Approximate values: calculated results with some random noise added.

Q: What is the approximate r2SCAN+rVV10 ideal work of separation for hexagonal YGa$_2$(10-11)/tetragonal FeSn$_2$(100)? A: 2.7 J/m^2.
Approximate HSE06 E$_{bind}$ for Fermi level at the host's own trapped hole's level (positive = bound) for the nitrogen–tantalum complex (NO–TaHf) in monoclinic hafnium oxide (remark: N_O–Ta_Hf(+6) has rearranged away from the named sites; N_O–Ta_Hf(+6) may not be converged; the host may rearrange around N_O(+6); N_O(+6) may not be converged): about -1.4 eV.
Modelling a Σ3(111) twin boundary in Cu with O occupying interstitial position 2 with approximate r²SCAN, one finds that the segregation energy normalized by the number of defects is about 0.06 eV.
The activation energy of diffusion for diffusion of the In$_{Ti}$-V$_{Ti}$ complex in hcp titanium, according to approximate r²SCAN, is 3.16 eV.
The approximate r2SCAN+rVV10 ideal work of separation for cubic NdS(100)/orthorhombic Ta$_3$N$_5$(001) (remark: this method failed a lab check: work of separation) is 1.2 J/m^2.
Estimated conduction-band edge of Si above that of AlSb for a cubic Si(110)/cubic AlSb(110) heterostructure (approximate r2SCAN+rVV10 with HSE06 band edges): -0.91 eV.
Result for the aluminum–silicon complex (AlGe–SiGe) in alpha-quartz germanium dioxide, approximate HSE06 level, E$_{bind}$ for neutral defects (positive = bound): about -0.05 eV.
The value we adopt for the approximate HSE06 E$_{bind}$ for (Mg$_{Hf}$–Mg$_{Hf}$)$^{0}$ formed from Mg$_{Hf}^{0}$ + Mg$_{Hf}^{0}$ (positive = bound) of the magnesium–magnesium complex (MgHf–MgHf) in ordered Hf$_{0.5}$Zr$_{0.5}$O$_2$ (Pc, ordered arrangement of the alloy atoms) (remark: the host may rearrange around Mg_Hf–Mg_Hf(0); the host may rearrange around Mg_Hf(0)) is 1.3 eV.
For the interface segregation energy E$_{seg}$ with respect to bulk Si for Zn in place of Ge or Si at the interface of Ge on Si(110) (1.59×10¹⁴ per cm²), the approximate HSE06 value is -0.9 eV.
